crystal & symmetry & theory & unscreened plasma energy of free electrons [eV] \\
\hline
LaCu$_2$AsC & Cmcm, #63 & ML-DFT (r2SCAN) & 3.52 \\
Ge4AgSb & F-43m & ML-DFT (r2SCAN) & 2.26 \\
ScTa$_2$Al$_4$ & I4/mmm, #139 & ML-DFT (r2SCAN) & 3.90 \\
Hf$_2$SnSbSe$_4$ & R3m, #160 & ML-DFT (r2SCAN) & 3.44 \\
La$_3$Ni$_2$ & R-3c, #167 & ML-DFT (r2SCAN) & 2.61 \\
Nd10Zr4O3 & I4/mmm & ML-DFT (r2SCAN) & 3.05 \\
MnCo$_2$Sn$_3$Pd$_5$ & Pc, #7 & ML-DFT (r2SCAN) & 3.60 \\
V$_5$Re$_{24}$ & I-43m, #217 & ML-DFT (r2SCAN) & 2.12 \\